Estimates for ideal, clean interfaces

[surrogate r2SCAN+rVV10] YbIn (110) on top of Ti5Si3 (10-11): work of separation = 2.36 J/m²
[surrogate r2SCAN+rVV10] IrO2 (100) on top of CaMg2As2 (0001) (remark: this method failed a lab check: work of separation): work of separation = 1.55 J/m²
[surrogate r2SCAN+rVV10] P6/mmm SrPd5(0001) on F-43m CdTe(111)B (remark: this method failed a lab check: work of separation): work of separation = 1.81 J/m²
[surrogate r2SCAN+rVV10] PbSe (100) on top of NiF2 (100): work of separation = 0.42 J/m²